# ML estimates for real and hypothetical materials (not first-principles results)

We ran ML-HSE06 on a learned potential's paths on Znᵢ migration in zinc germanium nitride (ZnGeN₂) in Pna2₁, No. 33 (ion charge: 2, path: the easiest) and found that its Em is 0.3 eV. When Ca vacancy (Vac(Ca)) diffusion in calcium pyroniobate (Ca₂Nb₂O₇) in Fd-3m, No. 227 (ion charge: 2, path: the easiest) is calculated with ML-r2SCAN on a learned potential's paths, the Em is 1.9 eV. We ran ML-HSE06 on a learned potential's paths on Ba migration by the interstitial mechanism in Ba2Nb2TeO10 in Pbca (charge: 2, path: the easiest) and found that its Em is 1.2 eV. We ran ML-r2SCAN on a learned potential's paths on Ge vacancy (Vac(Ge)) diffusion in AlGe₃ (aluminum germanide) in P-4m2, No. 115 (path: the easiest) and found that its Em is 0.4 eV. When Ba migration by the vacancy mechanism in Ba2Ta6O15(TeO3)2 in C2/m (charge: 2, path: the easiest) is calculated with ML-r2SCAN on a learned potential's paths, the Em is 2.9 eV. When F vacancy (Vac(F)) diffusion in CsCaRhF₆ (cesium calcium rhodium fluoride) in Imma, No. 74 (ion charge: -1, path: the easiest) is calculated with ML-r2SCAN on a learned potential's paths, the Em is 0.5 eV. We ran ML-r2SCAN on a learned potential's paths on Geᵢ migration in Ge₄CdMgSn₂S₈ in P-42m, No. 111 (ion charge: 1, path: the easiest) and found that its Em is 0.5 eV. When Nd migration by the interstitial mechanism in NdNbO4 in I41/amd (charge: 3, path: the easiest) is calculated with ML-HSE06 on a learned potential's paths, the Em is 0.6 eV. We ran ML-HSE06 on a learned potential's paths on Seᵢ migration in CdInPSe in R3m, No. 160 (path: the easiest) and found that its Em is 0.6 eV. When N vacancy (Vac(N)) diffusion in Hf₂GeN in P6₃/mmc, No. 194 (path: the easiest) is calculated with ML-r2SCAN on a learned potential's paths, the Em is 2.6 eV. We ran ML-HSE06 on a learned potential's paths on O migration by the vacancy mechanism in MgTiO3 in R3c (charge: -2, path: the easiest) and found that its Em is 0.9 eV. We ran ML-r2SCAN on a learned potential's paths on O vacancy (Vac(O)) diffusion in YbCd₃O₄ (ytterbium cadmium oxide) in Cmmm, No. 65 (path: the easiest) and found that its Em is 1.4 eV. We ran ML-r2SCAN on a learned potential's paths on O migration by the vacancy mechanism in Cu3IrO5 in P21 (path: the easiest) and found that its Em is 1.2 eV. When Ni migration by the interstitial mechanism in Ni in Fm-3m (path: the easiest) is calculated with ML-r2SCAN on a learned potential's paths, the Em is 0.1 eV. We ran ML-r2SCAN on a learned potential's paths on Mg vacancy (Vac(Mg)) diffusion in Mg-Ir-Bi compound Mg₈IrBi₂ in C2/m, No. 12 (path: the easiest) and found that its Em is 0.4 eV. When Ag vacancy (Vac(Ag)) diffusion in Ag-Ga-Al compound Ag₂Ga₃Al₆ in R-3m, No. 166 (path: the easiest) is calculated with ML-r2SCAN on a learned potential's paths, the Em is 0.6 eV. We ran ML-r2SCAN on a learned potential's paths on B vacancy (Vac(B)) diffusion in BAlO₃ in Pnma, No. 62 (ion charge: 3, path: the easiest) and found that its Em is 2.5 eV. When Se migration by the vacancy mechanism in LiGeSe2 in P-1 (charge: -2, path: the easiest) is calculated with ML-HSE06 on a learned potential's paths, the Em is 0.6 eV. We ran ML-r2SCAN on a learned potential's paths on Ni vacancy (Va(Ni)) diffusion in V-Ni compound VNi₃ in I4/mmm, No. 139 (path: the easiest) and found that its Em is 1.3 eV. When Hf vacancy (Vac(Hf)) diffusion in La₂HfO₄ (lanthanum hafnium oxide) in I4/mmm, No. 139 (ion charge: 2, path: the easiest) is calculated with ML-r2SCAN on a learned potential's paths, the Em is 2.7 eV. We ran ML-HSE06 on a learned potential's paths on La migration by the interstitial mechanism in LaV3O9 in P21/m (charge: 3, path: the easiest) and found that its Em is 2.2 eV. When La migration by the interstitial mechanism in La3As4 in I-43d (path: the easiest) is calculated with ML-r2SCAN on a learned potential's paths, the Em is 0.7 eV. We ran ML-r2SCAN+rVV10 on a learned potential's paths on Fr migration by the interstitial mechanism in Fr2S3 in Cmc21 (charge: 1, path: the easiest) and found that its Em is 0.2 eV. When O vacancy (Vac(O)) diffusion in In₂Sn₂O₇ (indium tin oxide) in Fd-3m, No. 227 (ion charge: -2, path: the easiest) is calculated with ML-HSE06 on a learned potential's paths, the Em is 0.7 eV.